According to ML-r2SCAN+rVV10, TeH19C10NF11 (P-6m2) has an estimated band gap volume deformation potential of 0.48 eV.
At the ML-r2SCAN+rVV10 level, H16 Hg1 I6 N4 (P4/mnc) shows an estimated band gap volume deformation potential of 0.69 eV.
According to ML-r2SCAN+U, Cr3 Mn3 O16 Te2 (P1) has an estimated band gap volume deformation potential of -0.01 eV.
At the ML-r2SCAN+rVV10 level, S3 Se1 Sn2 (Cm) shows an estimated band gap volume deformation potential of 1.44 eV.
At the ML-r2SCAN level, discandium trisulfide (P31c) shows an estimated band gap volume deformation potential of 2.63 eV.
At the ML-r2SCAN level, Ba3 Co2 F18 Ni3 Zn1 (C2) shows an estimated band gap volume deformation potential of 0.71 eV.
According to ML-r2SCAN, Bi1 Cl1 O2 Sr1 (Cmcm) has an estimated band gap volume deformation potential of -0.15 eV.
At the ML-r2SCAN level, Ba1 Ge6 N8 (Imm2) shows an estimated band gap volume deformation potential of -1.51 eV.